As solute in Ta at 650 K by ML-r²SCAN => grain boundary segregation free energy -1.4 eV
tetragonal BaAl2Se4 in #87, H at an interstitial site (H_i), Δμ at the growth limit of lowest defect ΔH_f by ML-r2SCAN+rVV10 with HSE06 band edges (remark: further charges may be stable) => ΔH_f (E_F = E_VBM + E_g/2) 1.9 eV
TiTeSe in P3m1, neutral Te vacancy, Te-rich by ML-r²SCAN => defect formation energy 1.6 eV
tetragonal LiZrP in #129 by ML-r²SCAN => enthalpy of formation -1.0 eV atom⁻¹
a-Ge41S36Te23 by ML-r2SCAN with HSE06's shift (remark: a learned potential made the glass; this method failed a lab check) => predicted optical band gap (Tauc) 0.9 eV
tetragonal Cs5P5Se12 in #81, (100) surface plane by ML-r2SCAN+rVV10 => surface energy per unit area 0.2 J m-2
Rb2KTaTe4 in Cmm2 by ML-r2SCAN+rVV10 => hole effective mass 1.0 m₀
a-Ta0.77Si0.15Al0.08O2.345 by ML-r2SCAN+rVV10 (remark: a learned potential made the glass) => volumetric mass density 6.4 g/cm^3
Li3PrY2O6 in R3m by ML-r2SCAN and PBEsol+U => static dielectric constant κ 18
Cu2CdGeTe4(001) (I-42m)/SrAl4O7(110) (C2/c) junction by ML-r2SCAN+rVV10 with HSE06 band edges => barrier height for holes going from the film to the substrate 2.6 eV
CaSnO3/Sr0.5Ca0.5HfO3 on NdScO3(001) by an ML model of a dielectric-dependent hybrid with spin–orbit coupling (remark: this method failed a lab check) => barrier height for electrons going from the first layer to the second layer 2.0 eV
a-Zr0.49Ti0.36Te0.15O2 by ML-r2SCAN with HSE06's shift (remark: a learned potential made the glass; this method failed a lab check) => predicted optical band gap (Tauc) 4.0 eV
a-Zr0.87Y0.13OxNy (N/(N+O) = 0.23) by ML-r2SCAN+rVV10 (remark: a learned potential made the glass) => energy of formation from the elements -3.2 eV atom⁻¹
Ba2Na8LiCd2AgP6 in P-6m2 by ML-HSE06 => predicted band gap 1.1 eV
platinum (Pt), isolated Ta solute atom by ML-r²SCAN => solution energy relative to the elemental solute -3.8 eV
tetragonal Ag2MnBeSe4 in #121 by ML-r2SCAN+rVV10 (remark: without LO-TO splitting) => highest optical phonon frequency at Γ 427 1/cm
tetragonal V5Zn4 in #87 by ML-r²SCAN => orientation-averaged linear expansion coefficient α(300 K) 13 ppm/K
junction between KTaO3 and NaSbO3 on SrTi0.5Ge0.5O3(001) by an ML model of a dielectric-dependent hybrid with spin–orbit coupling (remark: this method failed a lab check) => barrier height for holes going from the first layer to the second layer 0.6 eV
a-Al0.77Ti0.18Hf0.05O1.615 by ML-r2SCAN+rVV10 (remark: a learned potential made the glass) => energy of formation from the elements -3.3 eV atom⁻¹
Zn0.0625Cd0.9375Te/CdTe on Hg0.625Mg0.375Te(001) by ML-HSE06 with spin–orbit coupling (remark: this method failed a lab check) => barrier height for holes going from the first layer to the second layer 0.0 eV
Au(001) on top of TiSi(001) (FeB structure) by ML-r2SCAN+rVV10 (remark: this method failed a lab check) => work of separation W_sep 2.8 J m-2
junction between Zn0.75Cd0.25Se0.6875Te0.3125 and In0.4375Al0.5625As0.75P0.25 on InP(001) by ML-HSE06 with spin–orbit coupling (remark: this method failed a lab check) => barrier height for electrons going from the first layer to the second layer 0.2 eV
CdSe(10-10) with a RuGa overlayer by ML-r2SCAN with HSE06 band edges (remark: this method failed a lab check) => n-SBH 0.0 eV
Ag2BaGeS4(110) (I-42m)/KBr(110) (Fm-3m) junction by ML-r2SCAN+rVV10 with HSE06 band edges => barrier height for holes going from the film to the substrate 2.6 eV
amorphous Ga75Sb25 oxynitride with 43% N by ML-r²SCAN (remark: a learned potential made the glass) => dielectric constant κ (static) 16
orthorhombic barium tellurite (BaTeO3) in #26 by ML-r²SCAN => static dielectric constant κ 12
YSi(010) (Cmcm) contact on ZnSiN2(100) (Pna2_1) by ML-r2SCAN+rVV10 with HSE06 band edges (remark: this method failed a lab check) => n-SBH 2.2 eV
cubic Zr6N7Cu16 in #225 by ML-r²SCAN (remark: without LO-TO splitting) => highest optical phonon frequency at Γ 621 1/cm
amorphous Ni56N25Si11W8 by ML-r²SCAN (remark: a learned potential made the glass; the modulus is about 15% above a fully relaxed glass's) => elastic modulus 133 GPa
monoclinic SrMnAl4CoPbO12 in #8 by ML-r2SCAN+U (remark: without LO-TO splitting) => highest optical phonon frequency at Γ 850 1/cm
monoclinic Ba2SeS in #15, (11-2) surface plane, from the bulk band edges by ML-HSE06 => ionization potential (IP) 4.9 eV
hexagonal HfRuP in #189 by ML-r²SCAN (remark: without LO-TO splitting) => highest optical phonon frequency at Γ 367 1/cm